# Neural-network predictions for materials that may not exist (not simulated directly)

Calculations on MgZrPd₂Ag₂Al₂ [P4̄m2] with ML-r2SCAN meta-GGA yield an intraband plasma frequency of 4.72 eV.
Calculations on K₃Sn₆As₆Ir [P4mm] with ML-r2SCAN+rVV10 yield an intraband plasma frequency of 1.70 eV.